Surrogate-model predictions for known or invented materials:

According to ML-r²SCAN, a Mo3W gate on a-HfO2 (remark: a learned potential made the glass) has a work of separation with slabs frozen at the interface geometry of 2.75 J/m².